Predictions of a model fitted to DFT for known or invented materials (not calculations)

Calculations on W3Lu on amorphous Al2O3 with ML-r²SCAN (remark: a learned potential made the glass) yield a unrelaxed work of separation of 3.08 J/m².
With ML-r²SCAN, we obtain for a CoRe gate electrode on SiO2 (remark: a learned potential made the glass) a unrelaxed work of separation of 1.08 J/m².
Calculations on a Lu3Ti gate electrode on HfSiO4, with 7 O/nm² at the interface with ML-r²SCAN (remark: a learned potential made the glass) yield a unrelaxed work of separation of 2.81 J/m².
Calculations on a Lu3Nb gate electrode on SiO2 with ML-r²SCAN (remark: a learned potential made the glass) yield a unrelaxed work of separation of 3.46 J/m².
Calculations on a largely disordered MgSr gate electrode on HfO2, with 7 O/nm² at the interface with ML-r²SCAN (remark: a learned potential made the glass) yield a unrelaxed work of separation of 3.30 J/m².
With ML-r²SCAN, we obtain for a crystalline Ti3V gate electrode on Al2O3, with 2 O/nm² at the interface (remark: a learned potential made the glass) a unrelaxed work of separation of 3.75 J/m².
With ML-r²SCAN, we obtain for crystalline NbSnN2 on amorphous HfO2 (remark: a learned potential made the glass) a unrelaxed work of separation of 1.28 J/m².
With ML-r²SCAN, we obtain for a crystalline HfNbC2 gate electrode on ZrO2 (remark: a learned potential made the glass) a unrelaxed work of separation of 2.04 J/m².